C₇H₆N₄Se in P1̄
functional: ML-r2SCAN + SOC
valence spin splitting: 0.00 meV

Hf₂Ni₂Zn₃ in C2/m
functional: ML-r2SCAN meta-GGA
Poisson ratio: 0.307

Ge9O22 in P21/m
functional: ML-r2SCAN+U
hydrostatic bulk modulus: 76 GPa

Al₉Cu₃As₁₀Se₆S₅ in P4/mmm, at a temperature of 300 K
functional: ML-r2SCAN meta-GGA
lattice thermal conductivity in 100 nm grains: 2.49 W/(m K)

LaYSb₂ in R3m
functional: ML-r2SCAN+rVV10
absorption of a small sphere in water (400 to 700 nm): 11.7 μm²/μm³

GeCaBr₆ in C2/c
functional: ML-r2SCAN+U+rVV10
hole density of states mass: 5.2 m_e

caesium metaborate in R3̄c
functional: ML-r2SCAN meta-GGA
highest polar longitudinal frequency: 1481 cm-1

Sr₉Ca₄Sn₄Pd₃ in Cmcm
functional: ML-r2SCAN meta-GGA
plasmonic quality −ε1/ε2 at 633 nm: 0.05

CsAc(MoO4)2 in P-3
functional: ML-r2SCAN shifted to the HSE06 gap
birefringence at 589 nm: 0.0241

Y₆Mg₆MnAg₂Pd₆ in P6̄2m
functional: ML-r2SCAN meta-GGA
interband ε2 (2 eV): 13.3

Sr₁₆NbGa₆Ge₃Rh₄ in Cm
functional: ML-r2SCAN meta-GGA
plasmonic quality −ε1/ε2 at 633 nm: 0.08

Au₅SnIn in P4/mmm
functional: ML-r2SCAN meta-GGA
reflectance (633 nm): 77.8 %

Pd₉Pt₂Bi in P4/mmm
functional: ML-r2SCAN meta-GGA
states at Fermi level: 1.18 per eV per atom

NbB₂(0001) [P6/mmm]/SrHg(110) [Pm3̄m], lattice match 2
functional: ML-r2SCAN+rVV10
contact potential: 2.32 eV

NSrPt in P4/nmm
functional: ML-r2SCAN meta-GGA
universal anisotropy index: 1.61

AcTaO₄ in P1̄, at a temperature of 300 K
functional: ML-r2SCAN meta-GGA
median lifetime (heat carriers): 7.7 ps

MnAl₃V₈Os₉Ru₃ in P3̄m1
functional: ML-r2SCAN meta-GGA
lowest plasma frequency: 1.91 eV

Sr₂CoPN in P2₁/m, N vacancy, growth conditions most conducive to defect formation
functional: ML-r2SCAN with HSE06 band edges
remark: further charges may be stable
formation energy with Fermi level at valence band top (charge +2): 0.02 eV

Zr5AlPb2 in I4/mcm, neutral Pb vacancy, Pb-rich
functional: ML-r2SCAN meta-GGA
change of net moment: 0.01 μB

BaHgS₂ in Pmc2₁
functional: ML-r2SCAN meta-GGA
electron density of states mass: 0.36 m_e

Mg₃Te₂Se in Cc, N dopant on a Te site
functional: ML-HSE06 hybrid DFT
remark: further charges may be stable
transition level below conduction band (0/-1): 2.81 eV

Y₂TiPt₃Ni₄ in P4̄m2
functional: ML-r2SCAN meta-GGA
unscreened plasma energy of free electrons: 2.97 eV

La3ScO6 in P-1
functional: ML-r2SCAN meta-GGA
strongest infrared line's intensity: 1390 km/mol

Lu₃BiO₃ in C2/m
functional: ML-r2SCAN meta-GGA
hole density of states mass: 1.12 m_e

Si₃₃C₃₁ in Pm
functional: ML-r2SCAN+rVV10
estimated least direct gap: 2.13 eV

LiBaSF in P4/nmm
functional: ML-HSE06 hybrid DFT
estimated band gap with spin-orbit coupling: 4.14 eV

ordered CdTe₀.₂₅Se₀.₂₅S₀.₅ in I4̄2m
functional: ML-r2SCAN+rVV10
Debye temperature of the mean phonon frequency: 272 K

TeSc4Pt5 in P4/mmm
functional: ML-r2SCAN meta-GGA
daylight through a 10 nm film: 40.8 %

La5CuTi2O7S5 in Pmm2
functional: ML-r2SCAN meta-GGA
volume: 17.3 Å³ per atom

Fe₂HfSe₄ in C2/m
functional: ML-r2SCAN and r2SCAN+rVV10
refractive index: 3.62

BaSr3Sc2Fe2O10 in R3
functional: ML-r2SCAN+U shifted to the HSE06 gap
onset of direct absorption at 1 per μm: 4.00 eV

La2AsH3 in P-3m1
functional: ML-r2SCAN meta-GGA
electron mass (in the ab plane): 0.46 m_e